Surrogate-model predictions

| Formula | Theory | Ideal work of separation [J/m2] |
|---|---|---|
| P-3m1 Ag2BaS2(0001) on Pm-3m SrTiO3(110) | surrogate r2SCAN+rVV10 | 0.6 |